Provenance: each value below was estimated by a machine-learned model emulating the named method, and none was calculated or measured. Some random noise has been added.

If you need the binding energy (separated minus paired, all defects neutral) for a defect pair in SiGe (F-43m) with an interstitial H atom next to one Y atom in place of a host Si atom, estimated HSE06 gives 2.37 eV.
What does estimated HSE06 give for the neutral-state binding energy of one Bi atom in place of a host Ge atom next to substitutional W on the Si site in SiGe, ordered as zinc blende (the real alloy is random)? about 1.1 eV.
Estimated pair binding strength (energy by which the neutral pair lies below its separate neutral constituents) for a defect pair in SiGe (F-43m) with a single Se atom replacing Ge next to C at a site normally held by Ge (estimated HSE06): 0.79 eV.
For a substitutional Bi atom paired with the Hf_i defect at nearest-neighbour distance in Si (remark: all defects neutral), estimated HSE06 gives the pair binding energy as 0.10 eV.
Our estimated HSE06 estimate of the binding energy (cost of moving the two defects far apart, all species neutral) for the B_i defect as a nearest neighbour of the Ni_Si substitutional defect in SiGe (F-43m) is 3.2 eV.
Estimated HSE06 | the Pd interstitial with vanadium on a host lattice site as its nearest neighbour in silicon (remark: all defects neutral) | defect-defect binding energy | 1.9 eV
The estimated HSE06 data give the sequential binding energy (energy with which the preformed neutral cluster holds one further neutral interstitial) for interstitial Mo held at a vacancy decorated with one S on adjacent substitutional sites in silicon as 2.84 eV.
The predicted neutral binding energy (referenced to the two isolated neutral defects, positive if pairing is favoured) for a complex of In substituting for Ge and Nb occupying one Si site at nearest-neighbour separation in SiGe, ordered as zinc blende (the real alloy is random), using estimated HSE06, is 0.6 eV.
For a complex of Y on a host lattice site and the Se_Si substitutional defect at nearest-neighbour separation in Si (remark: all defects neutral), the defect-defect binding energy at the estimated HSE06 level of theory is 2.3 eV.
In this work, the defect-pair binding energy for the nearest-neighbour configuration of one Sr atom in place of a host Ge atom and an interstitial Cr atom in SiGe, ordered as zinc blende (the real alloy is random) (remark: all defects neutral) at the estimated HSE06 level is 2.4 eV.
At the estimated HSE06 level, the pairing energy (isolated neutral defects minus neutral pair, positive if bound) for a single W interstitial with Cr at a site normally held by Ge as its nearest neighbour in Ge (Fd-3m) is 2.53 eV.
Evaluating the total complex binding energy (summed formation energies of the neutral constituents minus that of the neutral cluster) for the vacancy-centred Be2Ge2V cluster in silicon with estimated HSE06 gives 4.3 eV.
Estimated HSE06 | the nearest-neighbour pair of one Cd atom in place of a host Si atom and substitutional P on the Si site in SiGe, ordered as zinc blende (the real alloy is random) | neutral complex binding energy | 1.6 eV
The interstitial trapping energy that estimated HSE06 assigns to the defect in germanium made by adding a single B interstitial to a complex of one vacancy and two B on adjoining lattice sites (remark: all defects neutral) is about 5.06 eV.
Our estimated HSE06 estimate of the neutral-state binding energy for Mo on a host lattice site immediately neighbouring Co at an interstitial site in Si is 1.5 eV.
With the estimated HSE06 functional, the pair dissociation energy (energy needed to split the neutral pair into isolated neutral defects) for SiGe with substitutional Bi on the Ge site sitting right next to N at an interstitial site works out to about 1.0 eV.
The estimated HSE06 number for the cumulative binding energy of a vacancy whose nearest neighbours include three Ge and one Se in Si (remark: all defects neutral) is about 4.2 eV.
